Machine-learning estimates, not calculations

Task: estimate the ML-HSE06 result for substitutional C on the B sublattice paired with interstitial Cu in cubic BN (remark: shallow levels aren't counted).
Answer: 0/-2 ionization level above the VBM 5.53 eV

Q: What does surrogate HSE06 give for a complex of C in place of one O atom and a Na atom occupying a Hf site in monoclinic HfO2 (remark: shallow levels aren't counted)?
A: The 0/-1 charge-state transition energy above the VBM is 3.71 eV.

Q: What does surrogate HSE06 give for a complex of carbon substituting for oxygen and germanium replacing a gallium atom in β-Ga2O3 (C2/m) (remark: shallow levels aren't counted)?
A: The energy of the +1/0 transition above the valence band top is 3.14 eV.

Task: estimate the ML-predicted HSE06 result for the Cu interstitial immediately neighbouring an extra H atom between lattice sites in quartz (SiO2) (P3221) (remark: shallow levels aren't counted).
Answer: ε(+3/+2) referenced to the valence band edge 0.67 eV

Task: estimate the surrogate HSE06 result for the Pt-on-Si substitution in the first coordination shell of interstitial Cl in silicon (remark: shallow levels aren't counted).
Answer: transition level above valence band (+1/0) 0.58 eV

Task: estimate the surrogate HSE06 result for O occupying one C site and one F atom in place of a host C atom side by side in C (Fd-3m) (remark: shallow levels aren't counted).
Answer: E(+1/0) − E_VBM 2.75 eV

Task: estimate the ML-HSE06 result for a complex of substitutional Na on the La sublattice and Ti replacing a La atom in hexagonal La2O3 (remark: shallow levels aren't counted).
Answer: +1/-1 level, VBM-referenced 1.13 eV

Q: What does ML-predicted HSE06 give for F at an interstitial site immediately neighbouring one I atom in place of a host O atom in monoclinic ZrO2 (remark: shallow levels aren't counted)?
A: The thermodynamic charge transition level (+2/0) from the valence band is 1.38 eV.

Task: estimate the surrogate HSE06 hybrid DFT result for vanadium replacing C adjacent to Sc replacing Si in 4H-silicon carbide (remark: shallow levels aren't counted).
Answer: (0/−) charge transition level above the VBM 2.52 eV

Task: estimate the ML-predicted HSE06 result for a complex of arsenic in place of one nitrogen atom and substitutional gallium on the aluminum sublattice in wurtzite AlN (remark: shallow levels aren't counted).
Answer: transition level above valence band (+3/+2) 0.48 eV

Q: What does estimated HSE06 give for Be on Al's site next to Ca on Al's site in α-Al2O3 (R-3c) (remark: shallow levels aren't counted)?
A: The location of ε(+1/0) above the valence band edge is 0.92 eV.

Task: estimate the ML-HSE06 result for a complex of a vanadium interstitial and a lattice vacancy in diamond-cubic germanium (remark: shallow levels aren't counted).
Answer: (-/2-) CTL above the VBM 0.66 eV

Q: What does ML-estimated HSE06 give for an extra, interstitial F atom beside substitutional Cl on the O sublattice in rock-salt MgO (remark: shallow levels aren't counted)?
A: The (+1/0) level measured from the valence band maximum is 0.68 eV.

Q: What does ML-estimated HSE06 give for a complex of an aluminum atom occupying a hafnium site and substitutional magnesium on the silicon sublattice in HfSiO4 (I41/amd) (remark: shallow levels aren't counted)?
A: The location of ε(0/-1) above the valence band edge is 1.14 eV.

Q: What does surrogate HSE06 give for one Ca atom in place of a host La atom as a nearest neighbour of an interstitial C atom in rhombohedral LaAlO3 (R-3c) (remark: shallow levels aren't counted)?
A: The transition level above valence band (+3/0) is 2.59 eV.

Q: What does ML-HSE06 give for Cl in place of one N atom paired with a N vacancy in α-GaN (remark: shallow levels aren't counted)?
A: The transition level for +3/+2 relative to the VBM is 1.97 eV.

Q: What does ML-estimated HSE06 give for Sc substituting for W next to a vacant Se site in 2H-WSe2 (remark: shallow levels aren't counted)?
A: The location of ε(0/-1) above the valence band edge is 0.61 eV.

Q: What does ML-HSE06 give for one W atom in place of a host Hf atom in the first coordination shell of the Be_Hf substitutional defect in HfZrO4 (Pc) (an ordered alloy) (remark: shallow levels aren't counted)?
A: The +1/0 charge-state transition energy above the VBM is 1.04 eV.

Q: What does ML-estimated HSE06 give for an extra O atom between lattice sites with substitutional C on the Y site as its nearest neighbour in cubic Y2O3 (Ia-3) (remark: shallow levels aren't counted)?
A: The position of the +1/-1 level above the VBM is 1.76 eV.